Machine-learning estimates, not calculations

{"compound": "orthorhombic Sc2Se3(001) with a β-Mn-type Mo3Al2C(110) overlayer", "method": "ML-estimated r2SCAN+rVV10", "remark": "this method failed a lab check: work of separation", "work of separation [J m-2]": 1.4}
{"compound": "body-centered cubic Ta(110) with an orthorhombic Y4C5(100) overlayer", "method": "ML-estimated r2SCAN+rVV10", "work of separation [J m-2]": 2.37}
{"compound": "tetragonal LiOH(001) with a cubic SrN2O6(100) overlayer", "method": "ML-estimated r2SCAN+rVV10", "work of separation [J m-2]": 0.2}
{"compound": "Cmcm SrSn(111) on Pnma Ca3SiO(100)", "method": "ML-estimated r2SCAN+rVV10", "remark": "this method failed a lab check: work of separation", "work of separation [J m-2]": 0.86}
{"compound": "cubic MgSe2(100) with a cubic ScSb(100) overlayer", "method": "ML-estimated r2SCAN+rVV10", "remark": "this method failed a lab check: work of separation", "work of separation [J m-2]": 0.48}
{"compound": "hexagonal Pt2B(10-10) with a pyrite-type PdAs2(110) overlayer", "method": "ML-estimated r2SCAN+rVV10", "work of separation [J m-2]": 1.95}
{"compound": "Ba(110) bonded to B-terminated MoB2(0001) (rhombohedral MoB2 structure)", "method": "ML-estimated r2SCAN+rVV10", "remark": "this method has passed no lab check, and failed one on pairs that react", "work of separation [J m-2]": 2.85}
{"compound": "tetragonal CsAgO(110) with a cubic HfO2(111) overlayer", "method": "ML-estimated r2SCAN+rVV10", "work of separation [J m-2]": 0.43}
{"compound": "orthorhombic ScAlN2(110) [wurtzite (10-10)] with a chalcopyrite CuAlTe2(110) overlayer", "method": "ML-estimated r2SCAN+rVV10", "work of separation [J m-2]": 1.1}
{"compound": "P6322 Ni3N(11-21) on Pnma Ni2Si(001)", "method": "ML-estimated r2SCAN+rVV10", "work of separation [J m-2]": 3.88}
{"compound": "P6422 TaSi2(10-11) on Cmcm TiSi2(021)", "method": "ML-estimated r2SCAN+rVV10", "work of separation [J m-2]": 2.95}
{"compound": "Nb(110) bonded to PbWO4(101) (scheelite structure)", "method": "ML-estimated r2SCAN+rVV10", "remark": "this method failed a lab check: a work of adhesion's change between two substrates", "work of separation [J m-2]": 1.14}
{"compound": "tetragonal FeNi(001) with a cubic TiRu(100) overlayer", "method": "ML-estimated r2SCAN+rVV10", "work of separation [J m-2]": 3.99}
{"compound": "cubic Cu3Au(111) with a bcc Cs(100) overlayer", "method": "ML-estimated r2SCAN+rVV10", "work of separation [J m-2]": 1.19}
{"compound": "tetragonal HgCdTe2(100) [zincblende (110)] with an orthorhombic RuSb2(110) overlayer", "method": "ML-estimated r2SCAN+rVV10", "work of separation [J m-2]": 0.54}
{"compound": "B2 NdCd(111) with a cubic HfC(100) overlayer", "method": "ML-estimated r2SCAN+rVV10", "work of separation [J m-2]": 1.9}
{"compound": "body-centered cubic W(100) with an ε-Ni3N(10-11) overlayer", "method": "ML-estimated r2SCAN+rVV10", "work of separation [J m-2]": 5.88}
{"compound": "orthorhombic PdGe(111) with a cubic ScAl3(110) overlayer", "method": "ML-estimated r2SCAN+rVV10", "work of separation [J m-2]": 2.79}
{"compound": "orthorhombic Nb3B4(001) with a cubic LaMg(110) overlayer", "method": "ML-estimated r2SCAN+rVV10", "work of separation [J m-2]": 3.16}
{"compound": "rhombohedral Sr3P2O8(01-12) with a hexagonal YSi2(11-20) overlayer", "method": "ML-estimated r2SCAN+rVV10", "remark": "this method failed a lab check: work of separation", "work of separation [J m-2]": 0.81}
{"compound": "La(001) bonded to Al2O3(11−20) (corundum structure)", "method": "ML-estimated r2SCAN+rVV10", "remark": "this method failed a lab check: a work of adhesion's change between two substrates", "work of separation [J m-2]": 1.4}
{"compound": "tetragonal FePd(101) with a tetragonal CoPt(101) overlayer", "method": "ML-estimated r2SCAN+rVV10", "work of separation [J m-2]": 3.93}
{"compound": "hexagonal Nb4AlC3(0001) with a hexagonal LaCu2(0001) overlayer", "method": "ML-estimated r2SCAN+rVV10", "work of separation [J m-2]": 3.58}
{"compound": "Fm-3m ZrO2(110) on Pbca HfO2(010)", "method": "ML-estimated r2SCAN+rVV10", "work of separation [J m-2]": 2.11}
{"compound": "monoclinic TaAs2(20-1) with an inverse perovskite Ti3InN(110) overlayer", "method": "ML-estimated r2SCAN+rVV10", "work of separation [J m-2]": 3.62}
{"compound": "rhombohedral Sr2NBr(10-14) with an orthorhombic Sn2S3(101) overlayer", "method": "ML-estimated r2SCAN+rVV10", "work of separation [J m-2]": 0.5}
{"compound": "tetragonal ThOS(001) with a B2 PrHg(111) overlayer", "method": "ML-estimated r2SCAN+rVV10", "remark": "this method failed a lab check: work of separation", "work of separation [J m-2]": 1.12}
{"compound": "cubic LaAlO3(110) with a cubic NaCl(100) overlayer", "method": "ML-estimated r2SCAN+rVV10", "work of separation [J m-2]": 0.43}
{"compound": "rhombohedral Ga2O3(01-12) with a hexagonal HfB2(11-20) overlayer", "method": "ML-estimated r2SCAN+rVV10", "remark": "this method failed a lab check: work of separation", "work of separation [J m-2]": 2.74}
{"compound": "tetragonal MoSi2(101) with an orthorhombic FeAl6(001) overlayer", "method": "ML-estimated r2SCAN+rVV10", "work of separation [J m-2]": 2.96}
{"compound": "Zr(0001) on BeAl2O4(101) (olivine structure)", "method": "ML-estimated r2SCAN+rVV10", "remark": "this method failed a lab check: a work of adhesion's change between two substrates", "work of separation [J m-2]": 2.27}
{"compound": "R-3m Ti5Al2C3(0001) on P-3m1 Ge2As2Te5(0001)", "method": "ML-estimated r2SCAN+rVV10", "remark": "this method failed a lab check: work of separation", "work of separation [J m-2]": 2.53}